At the ML-HSE06+D3 level, Zn2Bi2Te2Se2S (P-3m1) shows a predicted band gap of 0.9 eV.

At the ML-LDA level, a (010) slab of AgPtLa₃ (P-1, #2) shows a surface energy of 0.9 J/m2.

At the ML-r2SCAN+rVV10 level, ZnH₁₁C₁₃SN₆Cl₂ (C2/c, #15) (remark: without LO-TO splitting) shows an ω_max(Γ) of 3326 1/cm.

According to ML-r2SCAN, UCsO₃Br (P1, #1) has an electronic part of the relative permittivity at the r²SCAN level of 3.4.

At the ML-r2SCAN with HSE06 band edges level, H replacing O (H_{O}) in Sr₃P₂O₈ (R-3m, #166) (in the growth that favours it most) (remark: further charges may be stable) shows a formation energy for EF in the middle of the band gap of 1.7 eV.

At the ML-PBE0 level, Sr3Al2O6 (I4/mmm) shows a static relative permittivity of 12.

At the ML-r2SCAN+rVV10 level, R-3m Ba2NF(0001) on C2/m Y2Ge2O7(110) (remark: this method failed a lab check) shows a work of separation (WoS) of 1.0 J/m2.

According to ML-r2SCAN+rVV10, amorphous Al₂O₃-La₂O₃ (29 mol% La₂O₃, balance Al₂O₃) (remark: a learned potential made the glass) has a mass density of 4.3 g cm⁻³.

According to ML-r2SCAN+rVV10 with HSE06 band edges, Fm-3m Ba₂MgWO₆(110) on a F-43m GaAs(110) substrate has a band offset VBM(Ba₂MgWO₆) − VBM(GaAs) of -3.4 eV.

At the ML-r2SCAN+rVV10 level, In₃Br₂ClF₆ (P2₁/c, #14) shows a bulk modulus K of 34 GPa.

At the ML-r2SCAN+rVV10 level, amorphous La₂O₃-SiO₂-Y₂O₃-ZrO₂ (26.2 mol% ZrO₂, 22.8 mol% La₂O₃ and 15.2 mol% Y₂O₃, balance SiO₂) (remark: a learned potential made the glass) shows a mass density of 5.1 g cm⁻³.

According to ML-HSE06, Ge₂B₂Mo₄O₁₃ (Pba2, #32) has a static relative permittivity of 9.

At the ML-r2SCAN+rVV10 level, amorphous Bi₅₈Se₃₁Ge₁₁ (remark: a learned potential made the glass) shows a formation energy E_f of -0.1 eV atom⁻¹.

At the ML-r2SCAN+rVV10 level, a (100) slab of GaInCdS₄ (I-4, #82) shows a surface energy of 0.7 J/m2.

According to ML-r2SCAN, Rh₃AgSr₇O₁₀ (P-3m1, #164) has a ħω_p of 1.9 eV.

At the ML-r2SCAN with HSE06 band edges level, TaPd₃ on H-terminated diamond(001) (remark: this method failed a lab check) shows an n-type Schottky barrier height of 4.8 eV.